At the ML-r2SCAN meta-GGA level, melt-quenched amorphous Mg-Ta-O (cation ratio Mg:Ta = 76:24) (remark: a learned potential made the glass) shows a formation energy of -2.87 eV/atom.